ML estimates for real and hypothetical materials.

We ran ML-r2SCAN meta-GGA on a (101)-oriented tetragonal Co₂SrGe₂ surface in I4/mmm, No. 139 and found that its work function φ is 4.40 eV. We ran ML-r2SCAN meta-GGA on amorphous In39As36Ge14Zn11 oxide (remark: a learned potential made the glass) and found that its static relative permittivity is 11.8. We ran ML-r2SCAN meta-GGA on monoclinic NiU₃Sc₇YO₂₂ in Cc, No. 9 and found that its ε_inf is 5.06. We ran ML-r2SCAN meta-GGA on orthorhombic Ca₂Zr₃P₂Rh₉ in Immm, No. 71 and found that its shear modulus μ is 69 GPa. We ran ML-r2SCAN+U on a (100)-oriented cubic VNaAs₂O₆ surface in Pa3̄, No. 205 and found that its IP is 5.90 eV. When Hg2AuAlS4 in I-42m is calculated with ML-r2SCAN meta-GGA, the high-frequency dielectric constant ε∞ (r2SCAN) is 8.2. When monoclinic VCoInCl₆ in C2, No. 5 is calculated with ML-r2SCAN+U+rVV10, the effective mass of a hole (m*h) is 2.05 m₀. When VB2 on AlGaAs2(001) is calculated with ML-r2SCAN with HSE06 band edges (remark: this method failed a lab check), the Schottky barrier Φn is 0.86 eV. We ran ML-r2SCAN meta-GGA on the Y–Ru exchange defect in orthorhombic RuY₃O₇ in Cmc2₁, No. 36 (charge: 0) and found that its defect formation energy E_form of a closely spaced antisite pair is 2.13 eV. We ran ML-HSE06 hybrid DFT on orthorhombic HfSc₅Se₈ in Immm, No. 71 and found that its predicted bandgap is 0.00 eV. When Mo2B on N-terminated diamond(001) is calculated with ML-r2SCAN meta-GGA, the γ_int is 3.39 J/m^2. When tetragonal ZnHoPO in P4/nmm, No. 129 is calculated with ML-GW (G0W0@r2SCAN) (remark: 4f levels left out), the predicted bandgap is 2.26 eV. We ran ML-r2SCAN+rVV10 with HSE06 band edges on cubic Ni₃Ge (100) on top of cubic MgSe (100) (remark: this method failed a lab check) and found that its Schottky barrier Φn is 0.18 eV. When orthorhombic Ga₂InRh in Cmcm, No. 63 is calculated with ML-r2SCAN meta-GGA, the ħω_p is 4.69 eV. We ran ML-r2SCAN+rVV10 with HSE06 band edges on CuPd(110) on ThO2(110) (fluorite structure) and found that its Schottky barrier Φn is 3.56 eV. We ran ML-r2SCAN+rVV10 on monoclinic Y₆S₅Ge in C2/m, No. 12 and found that its ħω_p is 4.69 eV.